Approximate values from a learned model for known or invented materials (not first-principles results)

Calculations on rhombohedral Ag2At6GdRb in R3 with ML-r2SCAN+rVV10 yield an energy separation between the two lowest conduction bands of 0.10 eV.

With ML-r2SCAN+rVV10, we obtain for IClF14 in P-62c an energy separation between the two lowest conduction bands of 0.05 eV.